crystal; functional; remark; Young's modulus [GPa]
amorphous Si35As5Se60; ML-r2SCAN+rVV10; a learned potential made the glass; 15.6
a-BaLaOx (Ba:La = 57:43); ML-r2SCAN+rVV10; a learned potential made the glass; 46.4
amorphous Ti54Bi25Ta21 oxide; ML-r2SCAN+rVV10; a learned potential made the glass; 92
amorphous Ni28P30Co18B24; ML-r2SCAN meta-GGA; "a learned potential made the glass; the modulus is about 15% above a fully relaxed glass's"; 147
a-Ga–In–Ge–Te (18 at.% Ga, 12 at.% In, 38 at.% Ge and 32 at.% Te); ML-r2SCAN+rVV10; a learned potential made the glass; 46.2
a-ZrHfTaOx (Zr:Hf:Ta = 56:27:17); ML-r2SCAN+rVV10; a learned potential made the glass; 134
amorphous Zr54Ta36Hf10 oxide; ML-r2SCAN+rVV10; a learned potential made the glass; 123
amorphous Ta32Te68; ML-r2SCAN+rVV10; a learned potential made the glass; 32.9
amorphous silicon boron zinc oxide (B/(Si+B+Zn) = 0.03, Zn/(Si+B+Zn) = 0.03); ML-r2SCAN+rVV10; a learned potential made the glass; 64
a-Hf-Ti-O-N (cation ratio Hf:Ti = 75:25, N/(N+O) = 0.5); ML-r2SCAN+rVV10; a learned potential made the glass; 164
amorphous Sb5Se79Te16; ML-r2SCAN+rVV10; a learned potential made the glass; 14.0
a-Ge–As (61 at.% Ge and 39 at.% As); ML-r2SCAN+rVV10; a learned potential made the glass; 57
a-HfTeSiBaOx (Hf:Te:Si:Ba = 71:15:10:4); ML-r2SCAN+rVV10; a learned potential made the glass; 107
a-Sb–C–Se (37 at.% Sb, 4 at.% C and 59 at.% Se); ML-r2SCAN+rVV10; a learned potential made the glass; 19.0
amorphous Fe56Co32Ta12; ML-r2SCAN meta-GGA; "a learned potential made the glass; the modulus is about 15% above a fully relaxed glass's"; 160
amorphous Fe32Ca32S27Sn9 oxide; ML-r2SCAN+rVV10; a learned potential made the glass; 64